Estimated by a model fitted to DFT

- LaSn3(110) on top of ZnSe(110): estimated r2SCAN+rVV10 (remark: this method failed a lab check: work of separation) W_sep 0.77 J/m2
- KMgH3(110) on top of Ca2SnO4(101): estimated r2SCAN+rVV10 W_sep 0.93 J/m2
- cubic CdS(111)A on top of Li3P(0001): estimated r2SCAN+rVV10 W_sep 1.39 J/m2
- V3Sb(110) on top of Ti3Se4(10-10): estimated r2SCAN+rVV10 W_sep 2.97 J/m2
- Sc(0001) on a TiO2(001) (brookite structure) substrate: estimated r2SCAN+rVV10 (remark: this method failed a lab check: a work of adhesion's change between two substrates) W_sep 2.88 J/m2
- Fm-3m CaS(100) on P-3m1 MgBe2N2(10-11): estimated r2SCAN+rVV10 W_sep 0.47 J/m2
- Ti2GaC(0001) on top of ZrH2(101): estimated r2SCAN+rVV10 W_sep 3.12 J/m2
- MgS(100) on top of PbTe(100): estimated r2SCAN+rVV10 W_sep 0.34 J/m2
- Ag2F(01-11) on top of IrGe4(0001): estimated r2SCAN+rVV10 W_sep 1.57 J/m2
- Ti(0001) on a N-terminated Ta2N(11−21) (ε-Fe2N structure) substrate: estimated r2SCAN+rVV10 (remark: this method has passed no lab check, and failed one on pairs that react) W_sep 4.47 J/m2
- RbAlF4(001) on top of hexagonal MoTe2(0001): estimated r2SCAN+rVV10 W_sep 0.15 J/m2
- K(110) on a S-terminated Ti2SC(0001) (211 MAX structure) substrate: estimated r2SCAN+rVV10 (remark: this method has passed no lab check, and failed one on pairs that react) W_sep 1.47 J/m2
- LaMg3(100) on top of TiGa3(001): estimated r2SCAN+rVV10 W_sep 2.16 J/m2
- TiSe2(0001) on top of ZrGe(001): estimated r2SCAN+rVV10 W_sep 1.01 J/m2
- FeAl3Si2(110) on top of Ir(100): estimated r2SCAN+rVV10 W_sep 5.3 J/m2
- Na2O(110) on top of ZnSnP2(100): estimated r2SCAN+rVV10 W_sep 0.7 J/m2
- FeAl6(111) on top of Ag2ZnSiO4(010): estimated r2SCAN+rVV10 (remark: this method failed a lab check: work of separation) W_sep 2.14 J/m2
- I4/mcm V5Si3(100) on Fm-3m AgBr(100): estimated r2SCAN+rVV10 (remark: this method failed a lab check: work of separation) W_sep 1.92 J/m2
- Pm-3m YPt3(110) on P63/mcm Zr5Ge3(10-10): estimated r2SCAN+rVV10 W_sep 4.88 J/m2
- LiGa(111) on top of MgGeN2(010): estimated r2SCAN+rVV10 (remark: this method failed a lab check: work of separation) W_sep 1.45 J/m2
- Cd(0001) on an YVO4(110) (zircon structure) substrate: estimated r2SCAN+rVV10 (remark: this method failed a lab check: a work of adhesion's change between two substrates) W_sep 0.47 J/m2
- La(001) on a B-terminated ScB2(0001) (aluminium diboride structure) substrate: estimated r2SCAN+rVV10 (remark: this method has passed no lab check, and failed one on pairs that react) W_sep 4.42 J/m2
- CaZn2P2(0001) on top of Sr2PdO3(001): estimated r2SCAN+rVV10 W_sep 0.97 J/m2
- P63/mmc TiSe(10-10) on I4/mcm Ta5Si3(110): estimated r2SCAN+rVV10 W_sep 2.51 J/m2
- Sc2S3(001) on top of TiO2(101) (I4_1/amd): estimated r2SCAN+rVV10 W_sep 1.13 J/m2
- ThP(100) on top of SrSi6N8(100): estimated r2SCAN+rVV10 (remark: this method failed a lab check: work of separation) W_sep 1.64 J/m2
- Ir4Si5(001) on top of PtCoO2(01-12): estimated r2SCAN+rVV10 W_sep 2.99 J/m2
- Fm-3m Ca(111) on R-3m NaHoS2(0001): estimated r2SCAN+rVV10 (remark: this method failed a lab check: work of separation) W_sep 1.11 J/m2
- Fm-3m NaCl(110) on Cmc21 Sr2Nb2O7(010): estimated r2SCAN+rVV10 W_sep 0.68 J/m2
- Cmcm ScGe2(021) on Pm-3m KZnF3(110): estimated r2SCAN+rVV10 (remark: this method failed a lab check: work of separation) W_sep 1.14 J/m2
- FeNi3(110) on top of monoclinic MoO2(10-1): estimated r2SCAN+rVV10 W_sep 2.45 J/m2
- Fm-3m Au(110) on I4/m Ti5Te4(100): estimated r2SCAN+rVV10 W_sep 1.12 J/m2